Values estimated by a neural network (not calculations).

Within ML-DFT (r2SCAN), cubic MgPd₂Bi (space group Fm3̄m) is found to have an estimated band gap Eg of 0.00 eV.